Estimates from a network trained on simulations for materials that may not exist (not first-principles results).

According to ML-DFT (r2SCAN), tetragonal LaZnGaNi2 [I4mm] has an interband ε2 (2 eV) of 15.3.
According to ML-DFT (r2SCAN), monoclinic SrAg2Br4 [C2/m] has a r2SCAN gap without the coupling of 2.67 eV.
According to ML-DFT (r2SCAN), orthorhombic Ca2NiIrC2 [Pmmm] has a width of hyperbolic range of 0.253 eV.
According to ML-r2SCAN+U, CuFeO2 [R-3m] has a mean phonon frequency of 326 cm-1.